The numbers that follow are not calculations or measurements: all are machine-learned estimates of what the specified method would give. Some random noise has been added.

For Co(0001) on sinoite-type Si2N2O(110) with F at 0.40 monolayer coverage between them (remark: this method failed its lab check), we find the ML-r2SCAN+rVV10 work of separation (relaxed, with the impurity staying on whichever surface gives the lower energy) to be 1.3 J/m².
ML-r2SCAN puts the work of separation for Sn(100) on B-ended HfB2(0001) (aluminium diboride structure) with 2.9 F atoms per square nanometre trapped beneath the film (remark: not checked against measurements) at 1.4 J/m².
Applied to Ag(001) bonded to anti-rutile-type Ti2N(101) with C impurities at 4.1e14 cm⁻² in between (remark: this method has passed no lab check, and failed one on pairs that react), ML-r2SCAN+rVV10 gives the relaxed work of separation (cost per unit area of detaching the film, with the impurity on the more favourable face) as about 2.3 J/m².
The ML-r2SCAN+rVV10 prediction for the relaxed separation work (lower of the values for leaving the impurity on the film or on the substrate) of an overlayer of Ag(111) on WSi2(001) (molybdenum disilicide structure) with 13.4 Cl atoms per square nanometre at the buried interface (remark: this method has passed no lab check, and failed one on pairs that react) is 2.0 J/m².
In ML-r2SCAN+rVV10, the impurity-modified work of separation associated with Ni(001) on TiO2-ended SrTiO3(001) (cubic perovskite structure) with N at a dose of 5.3e14 cm^-2 between them (remark: this method failed a lab check: a work of adhesion's change between two substrates) is about 0.94 J/m2.
Q: What is the ML-r2SCAN+rVV10 impurity-modified work of separation for a film of Li(110) on Mo2C(111) (ζ-Fe2N structure) with H at 5.1 atoms per nm² at the interface (remark: this method has passed no lab check, and failed one on pairs that react)? A: 2.68 J/m2.
